Output of a DFT surrogate for possibly hypothetical materials (not calculations)

We ran ML-r²SCAN on VMo3O11F (Pc) (remark: without LO-TO splitting) and found that its highest Γ-point phonon frequency is 1073 cm⁻¹.
When Ni76Ta11B13 glass (at.%) is calculated with ML-r²SCAN (remark: a learned potential made the glass), the mass density is 10.23 g cm⁻³.
When Al2B4O9 (40-41) (R-3) (from the bulk band edges) is calculated with ML-HSE, the E_vac − E_VBM is 9.27 eV.
When Ge on N's site in CaGe7N10 (P-43m) is calculated with ML-r2SCAN with HSE06 band edges (remark: further charges may be stable), the (0/1+) charge transition level above the VBM is 1.83 eV.
We ran ML-r2SCAN+rVV10 on the (013) surface of CsUTiTe5 (Pmma) and found that its workfunction is 4.23 eV.
We ran ML-r²SCAN on Lu2Hf3 (Cmcm) and found that its incompressibility is 73 GPa.
We ran ML-r2SCAN with HSE06 band edges on F on O's site in Zn2SnO4 (P4122) (remark: further charges may be stable) and found that its (0/1+) charge transition level above the VBM is 3.25 eV.
When C26H36N2O6P2 (P-1) is calculated with ML-r²SCAN, the electronic contribution to the dielectric constant is 2.65.
We ran ML-r²SCAN on ScNiGa2 in contact with In2AsP (110) and found that its interface energy per unit area is 0.37 J/m2.
When SiO2–BaO–Al2O3–P2O5 glass (67.8 mol% SiO2, 21.1 mol% BaO, 5.6 mol% Al2O3, 5.6 mol% P2O5) is calculated with ML-r2SCAN+rVV10 (remark: a learned potential made the glass), the energy of formation from the elements is -3.04 eV atom⁻¹.
When La6Sc12Ta10In18N21 (P-43m) is calculated with ML-r²SCAN, the heat of formation is -1.17 eV atom⁻¹.
We ran ML-r2SCAN+rVV10 on F-43m ZnSe(110) on P4/nmm LaCuOSe(102) (remark: this method failed a lab check) and found that its work of interfacial separation is 0.63 J/m2.
We ran ML-r2SCAN+rVV10 with HSE06 band edges on a tetragonal SmSF (001)/cubic GaP (100) heterostructure (remark: 4f levels left out) and found that its valence band offset E_v(film) − E_v(substrate) is -1.90 eV.
We ran ML-r²SCAN on ZrC in contact with AlGaSb2 (001) and found that its interface energy per unit area is 0.78 J/m2.
We ran ML-r2SCAN+rVV10 with HSE06 band edges on ML WSSe (Se side down) in contact with Y (0001) (remark: this method failed a lab check) and found that its n-SBH is 0.64 eV.
We ran ML-HSE06 with spin–orbit coupling on a Si/Al0.4375Ga0.5625As heterostructure on a (001) Si substrate (remark: this method failed a lab check) and found that its conduction band offset E_c(second layer) − E_c(first layer) is 0.44 eV.
When InSe (0001) (P63/mmc) grown on orthorhombic Te2SO7 (010) is calculated with ML-r2SCAN+rVV10 (remark: this method failed a lab check), the work of interfacial separation is 0.12 J/m2.
We ran ML-r2SCAN+D3 on As48Te41Se11 glass (at.%) (remark: a learned potential made the glass) and found that its predicted E_g excluding tail states is 1.11 eV.
We ran ML-r²SCAN on Al3Zr on amorphous Al2O3 with 4.5 O/nm² between them (remark: a learned potential made the glass) and found that its unrelaxed interfacial separation energy per unit area is 2.33 J/m2.
When SnC2NH8I2Br (P21/c) is calculated with ML-DD-RSH-CAM with spin-orbit coupling, the predicted VBM–CBM gap is 3.24 eV.
We ran ML-r²SCAN on Ru3Pd/amorphous ZrO2, with 4.5 O/nm² at the interface (remark: a learned potential made the glass) and found that its unrelaxed interfacial separation energy per unit area is 2.23 J/m2.
We ran ML-r²SCAN on Al2O3–ZrO2–La2O3 glass (47.9 mol% Al2O3, 34.7 mol% ZrO2, 17.4 mol% La2O3) (remark: a learned potential made the glass) and found that its low-frequency dielectric constant is 15.4.
We ran ML-GGA-PBEsol on Au2TiAl (111) (Fm-3m) and found that its surface energy σ is 1.34 J/m2.
We ran ML-r²SCAN on ordered La2S2Te0.75Se0.25 (P4/mmm) (remark: without LO-TO splitting) and found that its highest Γ-point phonon frequency is 308 cm⁻¹.